formula; theory; remark; Young's modulus [GPa]
Si23Ti16.6O23N37.5 glass; ML-r²SCAN+rVV10; a learned potential made the glass; 160
amorphous Hf71Si15Zr14 oxide; ML-r²SCAN+rVV10; a learned potential made the glass; 135
amorphous Co93B7; ML-r2SCAN; "a learned potential made the glass; the modulus is about 15% above a fully relaxed glass's"; 157
glassy Cr-P (16 at.% P, balance Cr); ML-r2SCAN; "a learned potential made the glass; the modulus is about 15% above a fully relaxed glass's"; 138
Ni-N-P glass (13 at.% N and 5 at.% P, balance Ni); ML-r2SCAN; "a learned potential made the glass; the modulus is about 15% above a fully relaxed glass's"; 120
amorphous Si78B22 oxynitride with 40% N; ML-r²SCAN+rVV10; a learned potential made the glass; 117
Ge-Se glass (35 at.% Se, balance Ge); ML-r²SCAN+rVV10; a learned potential made the glass; 47.9
amorphous Ta56Ba24Al15Ge5 oxide; ML-r²SCAN+rVV10; a learned potential made the glass; 73
lead tantalum hafnium silicon oxide glass (Pb0.51Ta0.19Hf0.19Si0.11O1.585); ML-r²SCAN+rVV10; a learned potential made the glass; 50.5
Al25.3Si9.7Y5.2O49N10.8 glass; ML-r²SCAN+rVV10; a learned potential made the glass; 141
amorphous Ti45Sn6Se49; ML-r²SCAN+rVV10; a learned potential made the glass; 64
(Hf0.86Ge0.14)O2 glass; ML-r²SCAN+rVV10; a learned potential made the glass; 139
amorphous Ca41Hf39Si20 oxide; ML-r²SCAN+rVV10; a learned potential made the glass; 95
amorphous Ge9Sb20As11Te60; ML-r²SCAN+rVV10; a learned potential made the glass; 20.9
Ta-Mg-O glass (cation ratio Ta:Mg = 91:9); ML-r²SCAN+rVV10; a learned potential made the glass; 94
Se-Te-Al glass (25 at.% Te and 23 at.% Al, balance Se); ML-r²SCAN+rVV10; a learned potential made the glass; 22.7